Task: estimate the ML-r2SCAN result for TaSc<sub>6</sub>O<sub>12</sub> (R-3) (remark: without LO-TO splitting).
Answer: highest phonon wavenumber at q = 0 (without LO–TO splitting) 761 cm^-1

Task: estimate the ML-r2SCAN+rVV10 result for InAg<sub>2</sub>BaFSe<sub>3</sub> (P-1) (remark: without LO-TO splitting).
Answer: highest phonon wavenumber at q = 0 (without LO–TO splitting) 320 cm^-1

Task: estimate the ML-r2SCAN result for LaLiZnS3 (P21/m) (remark: without LO-TO splitting).
Answer: highest phonon wavenumber at q = 0 (without LO–TO splitting) 376 cm^-1

Q: What does ML-r2SCAN+rVV10 give for TiRb<sub>2</sub>Se<sub>2</sub>S (P-1) (remark: without LO-TO splitting)?
A: The highest phonon wavenumber at q = 0 (without LO–TO splitting) is 444 cm^-1.

Task: estimate the ML-PBE0 result for RbMgTiOF5 (Imma) (remark: without LO-TO splitting).
Answer: highest phonon wavenumber at q = 0 (without LO–TO splitting) 861 cm^-1

Task: estimate the ML-r2SCAN result for Sc<sub>2</sub>LaN<sub>3</sub> (P-3m1) (remark: without LO-TO splitting).
Answer: highest phonon wavenumber at q = 0 (without LO–TO splitting) 606 cm^-1

Q: What does ML-r2SCAN+U give for PtCuF<sub>6</sub> (P-1) (remark: without LO-TO splitting)?
A: The highest phonon wavenumber at q = 0 (without LO–TO splitting) is 612 cm^-1.

Q: What does ML-r2SCAN+U give for V<sub>2</sub>TiO<sub>7</sub> (Cmmm) (remark: without LO-TO splitting)?
A: The highest phonon wavenumber at q = 0 (without LO–TO splitting) is 1036 cm^-1.

Q: What does ML-r2SCAN give for Nd5Cu3Ag2Se5O5 (P4/nmm) (remark: without LO-TO splitting)?
A: The highest phonon wavenumber at q = 0 (without LO–TO splitting) is 524 cm^-1.

Q: What does ML-r2SCAN+rVV10 give for Cs<sub>8</sub>Si<sub>3</sub>Bi<sub>2</sub>Te<sub>4</sub>Se<sub>3</sub> (I-42d) (remark: without LO-TO splitting)?
A: The highest phonon wavenumber at q = 0 (without LO–TO splitting) is 417 cm^-1.

Task: estimate the ML-r2SCAN result for Sm(IO3)3 (P21/c) (remark: without LO-TO splitting).
Answer: highest phonon wavenumber at q = 0 (without LO–TO splitting) 837 cm^-1

Task: estimate the ML-r2SCAN result for CaCu2TeS4 (I222) (remark: without LO-TO splitting).
Answer: highest phonon wavenumber at q = 0 (without LO–TO splitting) 352 cm^-1